Machine-learning estimates, not calculations

Al on Si's site next to O on Si's site in 3C-SiC (space group F-43m) was studied in ML-predicted HSE06, where its energy gain upon Al_Si(-1) + O_Si(0) → Al_Si–O_Si(-1) equals 0.34 eV.
Within surrogate HSE06, an extra, interstitial manganese atom beside a hydrogen atom at an interstitial site in wurtzite ZnO (space group P63mc) (remark: shallow levels aren't counted) is found to have an energy of the +2/+1 transition below the conduction band bottom of 0.91 eV.
Within ML-estimated HSE06, a lithium atom at an interstitial site beside silver replacing a silicon atom in silicon (remark: shallow levels aren't counted) is found to have a transition level above valence band (0/-1) of 0.77 eV.
A nearest-neighbor pair of interstitial nickel and arsenic substituting for germanium in diamond-cubic Ge (space group Fd-3m) was studied in ML-estimated HSE06, where its binding energy (positive if they attract) (Fermi level at the conduction band's bottom) equals -0.01 eV.
The Be_i-Na_i complex in α-SnO was studied in ML-estimated HSE06, where its binding energy, neutral complex from neutral partners equals -0.16 eV.
Within surrogate HSE06, O on Si's site next to Sn on Ge's site in zinc-blende SiGe (space group F-43m) (an ordered alloy) (remark: shallow levels aren't counted) is found to have a transition level above valence band (+1/0) of 0.28 eV.
The Ge_In-Be_i pair in bixbyite In2O3 was studied in ML-predicted HSE06, where its complex binding energy for total charge +3 equals -0.37 eV.
The 0 state of Be-site Ti with an adjacent Be vacancy in BeO (wurtzite) was studied in ML-predicted HSE06, where its long-range migration barrier equals 2.29 eV.
Within ML-HSE06, substitutional Mo on the Ga sublattice next to a Ga vacancy in β-Ga2O3 is found to have a pair binding energy for a Fermi level at the conduction band's bottom of 0.49 eV.
Within surrogate r2SCAN, C atom at an interstitial site with charge +2 in La2O3 (space group P-3m1) (hexagonal) is found to have a diffusion barrier of 1.36 eV.
Y on Al's site next to Zr on Al's site in corundum (Al2O3) was studied in ML-estimated HSE06, where its binding energy (positive if they attract) (Y_Al(0) + Zr_Al(-1) → Y_Al–Zr_Al(-1)) equals 0.75 eV.
Mobile interstitial Mo [+2] in GeO2 (α-quartz) was studied in ML-predicted HSE06, where its migration barrier equals 1.33 eV.
Within ML-estimated HSE06, the Sn-on-Ti substitution directly beside one S atom in place of a host O atom in anatase TiO2 (remark: shallow levels aren't counted) is found to have a (+8/+6) level measured from the valence band maximum of 1.09 eV.
Within ML-estimated HSE06, the nearest-neighbour pair of the P_N substitutional defect and the Br_N substitutional defect in wurtzite GaN (space group P63mc) is found to have an energy lowering upon pairing, Br_N(+2) + P_N(0) → Br_N–P_N(+2) of 0.02 eV.
Fe at an interstitial site immediately neighbouring one Al atom in place of a host Hf atom in monoclinic HfO2 was studied in estimated HSE06, where its binding energy (positive if they attract) (Al_Hf(-1) + Fe_i(+2) → Al_Hf–Fe_i(+1)) equals 1.57 eV.
Interstitial H with Cl occupying one F site as its nearest neighbour in fluorite CaF2 was studied in ML-HSE06, where its binding energy of the pair in charge state +2 equals 0.01 eV.
Within ML-HSE06, the Ba_Cd-Ga_Cd complex in zinc-blende CdTe (space group F-43m) is found to have a charge-neutral pair binding energy of 0.17 eV.
The 1NN complex of Mn occupying one Al site with Hf at a site normally held by Al in wurtzite AlN (space group P63mc) was studied in ML-estimated HSE06, where its equilibrium binding energy at the conduction band's bottom equals 0.4 eV.
The La_Y–V_Y complex [-3] in rhombohedral YOF was studied in estimated r2SCAN, where its hopping barrier for long-range diffusion equals 3.14 eV.
Be on Ga's site next to interstitial Li in zinc-blende GaSb (space group F-43m) was studied in ML-estimated HSE06, where its binding energy (positive if they attract) (Be_Ga(-1) + Li_i(+1) → Be_Ga–Li_i(0)) equals 0.26 eV.
Within ML-HSE06, substitutional F on the O site and Hf substituting for Si on neighbouring sites in orthorhombic Si2N2O is found to have a binding energy for all-neutral constituents of 0.79 eV.
The nearest-neighbour pair of the O interstitial and a single Al atom replacing C in C (space group Fd-3m) was studied in ML-predicted HSE06 (remark: shallow levels aren't counted), where its -1/-3 charge-state transition energy above the VBM equals 4.68 eV.
Within ML-predicted HSE06, one Ga atom in place of a host O atom immediately neighbouring one Sn atom in place of a host Zr atom in monoclinic ZrO2 (space group P21/c) is found to have an association energy for Ga_O(+5) + Sn_Zr(0) → Ga_O–Sn_Zr(+5) of 0.49 eV.
Within surrogate HSE06, the Be-on-Ce substitution next to one In atom in place of a host Ce atom in ceria (CeO2) is found to have an equilibrium binding energy at mid-gap of 0.16 eV.
Within estimated HSE06, Ge on Ga's site next to O on P's site in zinc-blende GaP (remark: shallow levels aren't counted) is found to have a depth of the +2/0 level below the CBM of 1.62 eV.
Within estimated HSE06, the As_Si-V_Si complex in β-Si3N4 is found to have a pair binding energy at total charge -1 of 1.83 eV.
An empty In lattice site adjacent to one Lu atom in place of a host In atom in zinc-blende InP (space group F-43m) was studied in surrogate HSE06, where its binding energy of the complex formed via Lu_In(0) + v_In(0) → Lu_In–v_In(0) equals 0.2 eV.
Ge occupying one Si site with Fe on the Hf sublattice as its nearest neighbour in HfSiO4 (space group I41/amd) was studied in estimated HSE06, where its E_B (neutral) equals 0.14 eV.
Sr on the Zn site paired with a Zn vacancy carrying total charge -2 in zinc-blende ZnSe was studied in ML-HSE06, where its activation energy for migration equals 1.81 eV.
Substitutional Cd on the Hf sublattice next to substitutional Ti on the Zr sublattice in Hf0.5Zr0.5O2 in hafnia's polar orthorhombic form, with Hf and Zr in alternate (001) planes was studied in ML-estimated HSE06, where its pair binding energy at total charge 0 equals 0.38 eV.
A Be atom occupying a Sc site next to Zr on the Sc site in cubic Sc2O3 was studied in ML-estimated HSE06 (remark: shallow levels aren't counted), where its +1/0 level, VBM-referenced equals 0.82 eV.
F migration by the vacancy mechanism in SrTiO3 (space group I4/mcm) (tetragonal, on O's site, paired with a vacancy of O, charge +3) was studied in ML-r2SCAN, where its kinetic barrier to long-range diffusion equals 0.64 eV.